Estimates from a network trained on simulations for known or invented materials (not first-principles results).

With ML-DFT-HSE06, we obtain for N incorporated on the Se sublattice (NSe) in MgBe3Se4 in P-4m2 (remark: further charges may be stable) a trap level Et − Ev (0/-) of 0.32 eV. With ML-r2SCAN+rVV10, we obtain for monolayer arsenene on Ni(100) an unrelaxed interfacial cleavage energy of 2.05 J/m^2. With ML-DFT-r2SCAN, we obtain for LiAcTaN3 in C2/c an effective mass of electrons of 0.58 m_0. Calculations on the (100) surface of Mg4As2Te in Fd-3m with ML-DFT-r2SCAN yield a specific surface energy of 0.61 J/m^2.